Learned estimates of DFT results for materials that may not exist (not simulated directly):

At the ML-r²SCAN level, BaAl₂(PO₄)₂F₂ in P2₁2₁2₁, no. 19 shows a minimum lattice thermal conductivity of 1.58 W/(m K).
At the ML-r²SCAN level, Y₂BiCl in P6₃/mmc, no. 194 shows a plasmonic quality −ε1/ε2 at 633 nm of 0.03.
At the ML-r²SCAN level, Sr₂La₂Mg₃Zn₁₂Cd₃ in Cm, no. 8 shows an interband ε2 (5 eV) of 4.08.
According to ML-r2SCAN shifted to the HSE06 gap, Ba2Ni2NpS5 in C2/m has a predicted onset above band gap of 0.162 eV.
At the ML-r2SCAN+U shifted to the HSE06 gap level, CoMg(PO₄)F in Cc, no. 9 shows an onset of direct absorption at 1 per μm of 5.33 eV.
At the ML-r²SCAN level, BaCaPbS in Immm, no. 71 shows a sunlight absorbed by an opaque piece of 60.7 %.
At the ML-r2SCAN+rVV10 level, Pd₂CO₆ in C2/m, no. 12 shows a vibrational free energy (50 K) of 95.0 meV/atom.
According to ML-r²SCAN, NbNi₉Sn₂ in P4/mmm, no. 123 has an interband ε2 (1.5 eV) of 46.7.
According to ML-r²SCAN, GdLuO₂(O₂) in Cm, no. 8 has a mean sound speed of 3.12 km/s.
According to ML-r2SCAN with HSE06 band edges, a V_F center in TlHF₂ in I4/mcm, no. 140 (Δμ at the growth limit of lowest defect ΔH_f) (remark: further charges may be stable) has a formation energy with Fermi level at valence band top (charge +1) of -1.74 eV.
At the ML-r²SCAN level, Ti₂CoPt in P4/mmm, no. 123 shows an interband ε2 (1.25 eV) of 29.2.
At the ML-r²SCAN level, Ga₅Pt₂Au₂ in P31m, no. 157 shows an interband ε2 (1.5 eV) of 24.1.
According to ML-r2SCAN+rVV10 and r2SCAN, CsLaZnTe₃ in Cmcm, no. 63 has a hole Frohlich coupling of 2.01.
At the ML-r²SCAN level, La₈Ag₂Al in C2/m, no. 12 shows an elastic constant (C12) of 27 GPa.
According to ML-r²SCAN, Fe5GeAl6 in Cmmm has a resistivity times mean free path along worst axis of 35.2 ×10⁻¹⁶ Ω m².
At the ML-r2SCAN+rVV10 level, C₈H₂₀Br₄N₂Ca in P2₁/c, no. 14 shows a hole mass (along c) of 3.6 m_e.